Formula & Space group & Functional & Phonon-limited resistivity at 300 K [μΩ cm] \\
\hline
rhombohedral Zn2Ti3Mg3La2N6 & No. 166 & ML-r²SCAN & 39.0 \\